Predictions of a model fitted to DFT for known or invented materials (not first-principles results).

With ML-DFT (r2SCAN), we obtain for tetragonal La₂NiGa₃Si₄ [P4̄m2, #115] a Fermi-level DOS including spin-orbit effects of 0.327 per eV per atom. Calculations on orthorhombic NiSi₂Sb₃ [Imm2, #44] with ML-DFT (r2SCAN) yield an elastic tensor component C13 of 52 GPa. Calculations on monoclinic magnesium orthovanadate [C2, #5] with ML-DFT (r2SCAN) yield a max. shear d coefficient of 6.4 pC/N. Calculations on orthorhombic CsPbPdF₅ [Imma, #74] with ML-DFT (r2SCAN) yield an estimated smallest direct gap of 1.45 eV. With ML-DFT (r2SCAN), we obtain for TaPt2Mg2 [Cmmm] a reflectivity at 450 nm of 52.9 %. Calculations on Co4PtAl5 [P4/mmm] with ML-DFT (r2SCAN) (remark: probably metallic, and in good metals electrons carry most of the heat) yield a glass limit of κ_lat of 1.48 W m⁻¹ K⁻¹. With ML-DFT (r2SCAN), we obtain for orthorhombic Dy₃Ga₅ [Cmcm, #63] a ρλ product along the least favorable axis of 29.3 ×10⁻¹⁶ Ω m². Calculations on trigonal Zr₆CuB₂Rh₅W₃ [P312, #149] with ML-DFT (r2SCAN) yield a σ_abs/V for a small spherical nanoparticle in water at λ = 700–1350 nm of 4.13 μm²/μm³. With ML-DFT (r2SCAN), we obtain for cubic La₂Ni₂₁B₆ [Fm3̄m, #225] an interband contribution to ε_2 at 5 eV of 8.15. With ML-r2SCAN + spin-orbit coupling, we obtain for triclinic C₉H₆N₂BiS₂ [P1̄, #2] a r2SCAN+SOC band gap of 1.96 eV. With ML-DFT-PBEsol, we obtain for monoclinic In₄PdPtN₂ [C2/m, #12] a ρ of 9.6 g/cc. Calculations on monoclinic C₁₃H₁₈ClNO [P2₁, #4] with ML-r2SCAN+rVV10 shifted to the HSE06 gap yield a maximum theoretical PV efficiency for a 0.5-micrometer-thick absorber (direct absorption only) of 0.0 %. Calculations on tetragonal SbMg₂Ge [P4/nmm, #129] with ML-DFT (r2SCAN) yield a σ_abs/V for a small spherical nanoparticle in water at λ = 700–1350 nm of 8.37 μm²/μm³. With ML-DFT (r2SCAN), we obtain for tetragonal Zr₉Pt₆Rh₂Au [P4mm, #99] a minimum unscreened plasma energy over polarizations of 3.58 eV. Calculations on trigonal Ba₃NiRuMnO₉ [P3̄m1, #164] with ML-r2SCAN+U yield a mean sound velocity v_m of 3.34 km s⁻¹. Calculations on monoclinic Pd₂PtAl₈ [C2/m, #12] with ML-DFT (r2SCAN) yield a −Re(ε)/Im(ε) at a wavelength of 633 nm of 0.11.